# Learned estimates of DFT results for materials that may not exist (not simulated directly)

## tetragonal FSnZr2 (P4/mmm, tetragonal)
ML-DFT-r2SCAN results
bulk modulus B0: 114 GPa

## Ti3Mn9Pt3N4 (Pmn21)
ML-DFT-r2SCAN results
bulk modulus B0: 151 GPa

## orthorhombic CuInMg2 (Pna21, orthorhombic)
ML-DFT-r2SCAN results
bulk modulus B0: 58 GPa

## rhombohedral GaMgRu2Sc4 (R-3m, rhombohedral)
ML-DFT-r2SCAN results
bulk modulus B0: 106 GPa

## orthorhombic BiCs3SbY (Pbcm, orthorhombic)
ML-DFT-r2SCAN results
bulk modulus B0: 12.6 GPa

## hexagonal AgBa3Sr3Zn2 (P-62m, hexagonal)
ML-DFT-r2SCAN results
bulk modulus B0: 17.5 GPa

## monoclinic AsLa2LiO6 (P2/c, monoclinic)
ML-DFT-r2SCAN results
bulk modulus B0: 99 GPa

## orthorhombic LiTi63 (Fmm2, orthorhombic)
ML-DFT-r2SCAN results
bulk modulus B0: 114 GPa

## tetragonal GeSi2V5 (I4/mcm, tetragonal)
ML-DFT-PBEsol results
bulk modulus B0: 205 GPa

## orthorhombic C2FSc2 (Imma, orthorhombic)
ML-DFT-r2SCAN results
bulk modulus B0: 123 GPa

## cubic GaGe4S4Sc8Se6 (Fd-3m, cubic)
ML-DFT-r2SCAN results
bulk modulus B0: 74 GPa

## tetragonal BaCa2PSb (P4mm, tetragonal)
ML-r²SCAN+rVV10 results
bulk modulus B0: 31.7 GPa

## cubic Cl5Cu6La2NS4 (P-43m, cubic)
ML-DFT-r2SCAN results
bulk modulus B0: 67 GPa

## rhombohedral AlPbSbTe (R3m, rhombohedral)
ML-DFT-r2SCAN results
bulk modulus B0: 38.1 GPa

## tetragonal Al2CoNi2RhTi2 (P-4m2, tetragonal)
ML-DFT-r2SCAN results
bulk modulus B0: 182 GPa

## monoclinic HfS4Te (C2/m, monoclinic)
ML-r²SCAN+rVV10 results
bulk modulus B0: 34.0 GPa

## Sr7Mg5Al3Zn13 (Immm)
ML-DFT-r2SCAN results
bulk modulus B0: 40.5 GPa

## orthorhombic Ag2AlCa6 (Immm, orthorhombic)
ML-DFT-r2SCAN results
bulk modulus B0: 28.6 GPa

## Sr3Mg2CdZn3Sb6 (Ama2)
ML-DFT-r2SCAN results
bulk modulus B0: 42.1 GPa

## orthorhombic FeLu2O4 (Pbca, orthorhombic)
ML-r²SCAN+U results
bulk modulus B0: 154 GPa

## Ba8In2Si (C2/m)
ML-DFT-r2SCAN results
bulk modulus B0: 15.2 GPa

## triclinic As4S18Sr3V2 (P-1, triclinic)
ML-DFT-r2SCAN results
bulk modulus B0: 20.8 GPa

## NaAgAl2Te4 (Pc)
ML-DFT-r2SCAN results
bulk modulus B0: 35.3 GPa

## orthorhombic As3Cu5Sr (Cmcm, orthorhombic)
ML-r²SCAN+rVV10 results
bulk modulus B0: 99 GPa